Estimated by a model fitted to DFT

cubic BN, 0 state of mobile interstitial Pd by ML-estimated r2SCAN => activation energy for migration 1.33 eV
HfO2 (space group Pca21), I_i, q = +1, polar orthorhombic by surrogate r2SCAN => activation energy for migration 1.15 eV
rhombohedral LaAlO3, Ni in interstitial configuration, q = 0 by estimated r2SCAN => energy barrier for diffusion (excluding formation) 1.27 eV
CaF2 (space group Fm-3m), Cr on interstitial sites carrying total charge +2, fluorite-type by ML-predicted r2SCAN => long-range migration barrier 1.57 eV
GaAs, Fe atom at an interstitial site carrying total charge +3, zinc-blende by surrogate HSE06 => kinetic barrier to long-range diffusion 0.94 eV
AlAs (space group F-43m), La migration by the interstitial mechanism, zinc-blende, charge +3 by ML-HSE06 => migration barrier 1.64 eV
SiC (space group P63mc), interstitial Mn diffusion, 4H, charge 0 by ML-predicted r2SCAN => migration enthalpy 2.42 eV
ZrO2, -2 state of Si_int, tetragonal by estimated HSE06 => migration energy 1.34 eV
MgO (space group Fm-3m), Te migration by the interstitial mechanism, rock-salt, charge 0 by ML-predicted r2SCAN => diffusion barrier 1.02 eV
ZnO (space group P63mc), Nb on interstitial sites with charge +2, wurtzite by ML-estimated HSE06 => diffusion barrier 1.1 eV
wurtzite GaN, Re_Ga + V_Ga complex with charge +1 by estimated r2SCAN => kinetic barrier to long-range diffusion 3.09 eV
rock-salt titanium monocarbide, vacancy-mediated vanadium diffusion on the Ti sublattice by ML-r2SCAN meta-GGA => migration barrier 4.67 eV